Calculated results with some random noise added

* HfO2 in Pca21, Ta in place of one Hf atom beside Al at a Hf site: approximate HSE06 (remark: some electrons of Al_Hf–Ta_Hf(-5) may be the host's own; Al_Hf–Ta_Hf(-5) may not be converged; some electrons of Al_Hf–Ta_Hf(-6) may be the host's own; Al_Hf–Ta_Hf(-6) may not be converged) ε(-5/-6) above the valence band maximum 6.08 eV
* bulk 2H-MoS2, C at a site normally held by S next to a vacancy on the S sublattice: approximate HSE06 binding energy evaluated at mid-gap 1.01 eV